Estimates for ideal, clean interfaces

Pa-3 MgSe2(100) on R-3m NaTmS2(0001) by surrogate r²SCAN+rVV10 → interfacial work of separation 0.35 J/m2
Pnma SnSe(100) on R-3m KBiS2(10-14) by surrogate r²SCAN+rVV10 → interfacial work of separation 0.38 J/m2
hexagonal WN(0001) on an orthorhombic Mg2SiO4(100) substrate by surrogate r²SCAN+rVV10 (remark: this method failed a lab check: work of separation) → interfacial work of separation 1.57 J/m2
orthorhombic NiGe(001) on an oP10-CrB4(001) substrate by surrogate r²SCAN+rVV10 → interfacial work of separation 3.14 J/m2